Machine-learning estimates for materials that may not exist

- Rh(111)/1L-ZrSe2 contact: ML-r²SCAN+rVV10 energy per unit area to separate the interface into unrelaxed slabs 1.6 J/m^2
- Fe(110)/1L-InSe contact: ML-r²SCAN+rVV10 energy per unit area to separate the interface into unrelaxed slabs 2.3 J/m^2
- Ti(10-11)/1L-SnS contact: ML-r²SCAN+rVV10 energy per unit area to separate the interface into unrelaxed slabs 4.9 J/m^2
- Pb(111)/1L-GeS contact: ML-r²SCAN+rVV10 energy per unit area to separate the interface into unrelaxed slabs 0.5 J/m^2
- monolayer SnO on NbS2: ML-r²SCAN+rVV10 energy per unit area to separate the interface into unrelaxed slabs 0.3 J/m^2
- HfTe2/1L-ZrS2 contact: ML-r²SCAN+rVV10 energy per unit area to separate the interface into unrelaxed slabs 0.2 J/m^2
- monolayer BiOBr on IrO2(110): ML-r²SCAN+rVV10 energy per unit area to separate the interface into unrelaxed slabs 0.7 J/m^2
- Ca2N/1L-arsenene contact: ML-r²SCAN+rVV10 energy per unit area to separate the interface into unrelaxed slabs 1.7 J/m^2
- Ta2Se/1L-HfSe2 contact: ML-r²SCAN+rVV10 energy per unit area to separate the interface into unrelaxed slabs 0.4 J/m^2
- HfSiS/1L-SnSe contact: ML-r²SCAN+rVV10 energy per unit area to separate the interface into unrelaxed slabs 0.4 J/m^2
- 1T-TaSe2/1L-InSe contact: ML-r²SCAN+rVV10 energy per unit area to separate the interface into unrelaxed slabs 0.2 J/m^2
- monolayer PbI2 on TiS2: ML-r²SCAN+rVV10 energy per unit area to separate the interface into unrelaxed slabs 0.2 J/m^2
- ZrN(100)/1L-GaS contact: ML-r²SCAN+rVV10 energy per unit area to separate the interface into unrelaxed slabs 1.5 J/m^2
- Nb2CS2/1L-SnSe contact: ML-r²SCAN+rVV10 energy per unit area to separate the interface into unrelaxed slabs 0.4 J/m^2
- ZrSiTe/1L-h-BN contact: ML-r²SCAN+rVV10 energy per unit area to separate the interface into unrelaxed slabs 0.3 J/m^2
- monolayer HfS2 on As(01-12): ML-r²SCAN+rVV10 energy per unit area to separate the interface into unrelaxed slabs 0.3 J/m^2
- Re(0001)/1L-InSe contact: ML-r²SCAN+rVV10 energy per unit area to separate the interface into unrelaxed slabs 2.3 J/m^2
- Pd(111)/1L-MoTe2 contact: ML-r²SCAN+rVV10 energy per unit area to separate the interface into unrelaxed slabs 1.6 J/m^2
- PdTe2/1L-GeS contact: ML-r²SCAN+rVV10 energy per unit area to separate the interface into unrelaxed slabs 0.3 J/m^2
- CoSi2(111)/1L-GeSe contact: ML-r²SCAN+rVV10 energy per unit area to separate the interface into unrelaxed slabs 1.2 J/m^2
- As(01-12)/1L-BiOI contact: ML-r²SCAN+rVV10 energy per unit area to separate the interface into unrelaxed slabs 0.3 J/m^2
- monolayer ZrS2 on VSe2: ML-r²SCAN+rVV10 energy per unit area to separate the interface into unrelaxed slabs 0.3 J/m^2
- Nb2CS2/1L-SnSe2 contact: ML-r²SCAN+rVV10 energy per unit area to separate the interface into unrelaxed slabs 0.3 J/m^2
- monolayer ZrNCl on Ir(100): ML-r²SCAN+rVV10 energy per unit area to separate the interface into unrelaxed slabs 0.4 J/m^2
- Cu(100)/1L-SnO contact: ML-r²SCAN+rVV10 energy per unit area to separate the interface into unrelaxed slabs 1.2 J/m^2
- ZrC(100)/1L-MoSSe (S side down) contact: ML-r²SCAN+rVV10 energy per unit area to separate the interface into unrelaxed slabs 0.6 J/m^2
- Rh(111)/1L-Bi2Se3 contact: ML-r²SCAN+rVV10 energy per unit area to separate the interface into unrelaxed slabs 1.7 J/m^2
- RhTe2/1L-MoSSe (Se side down) contact: ML-r²SCAN+rVV10 energy per unit area to separate the interface into unrelaxed slabs 0.3 J/m^2
- Ag(100)/1L-GeS contact: ML-r²SCAN+rVV10 energy per unit area to separate the interface into unrelaxed slabs 0.8 J/m^2
- Ru(11-20)/1L-GaSe contact: ML-r²SCAN+rVV10 energy per unit area to separate the interface into unrelaxed slabs 1.6 J/m^2
- Nb(100)/1L-MoS2 contact: ML-r²SCAN+rVV10 energy per unit area to separate the interface into unrelaxed slabs 3.2 J/m^2
- As(01-12)/1L-MoSi2N4 contact: ML-r²SCAN+rVV10 energy per unit area to separate the interface into unrelaxed slabs 0.3 J/m^2